Machine-learning estimates for real and hypothetical materials (not calculations):

ML-r2SCAN shifted to the HSE06 gap predicts that YCdB₅O₁₀ (P2₁/c, #14) has an energy at which direct absorption first reaches 1 per micrometre of 6.94 eV.
ML-r2SCAN+rVV10 with HSE06 band edges gives a film of tetragonal HfSiS(001) on β-SiB₃(110) (remark: this method failed a lab check) a ΦBp of 1.05 eV.
ML-r²SCAN gives BaSiP₂ (I4̄2d, #122) a (e31,f²/ε)_max of 7.27 GPa.
ML-r²SCAN predicts that SrNi₅Se₃ (Cmcm, #63) has an interband imaginary permittivity ε″ at 1 eV of 29.1.
ML-r²SCAN predicts that Ba₂Rh₂Mg (Immm, #71) has a dip reflectivity R_dip of 45.3 %.
ML-r2SCAN+U gives Sr10CoFe4W5O30 (P-1) a magnetic energy difference ΔE = E_other − EFM (lowest-energy other order) of -14 meV per magnetic atom.
ML-r²SCAN gives Sr2Pt2Al (C2/c) an interband imaginary permittivity ε″ at 3 eV of 6.98.
ML-r²SCAN gives Sm₃Y₃SiAg₂GeS₁₄ (C2, #5) a polaron binding energy for holes of 63 meV.
ML-HSE06 predicts that KCuZnTe₂ (I4̄m2, #119) has an estimated minimum direct band gap of 1.82 eV.
ML-r²SCAN predicts that La₂BiB₂Pd₄C₂ (R3̄m, #166) has a T_vis of a 10 nm film of 32.1 %.
ML-r2SCAN+rVV10 predicts that SrHo2Se4 (P2/m) (at 300 K) has a median phonon scattering time for heat-carrying modes of 14.9 ps.
ML-r2SCAN+U predicts that Ca₂FeAl₃O₈ (P2₁, #4) (at 300 K) has a heat-carrier mean free path (median) of 26.7 nm.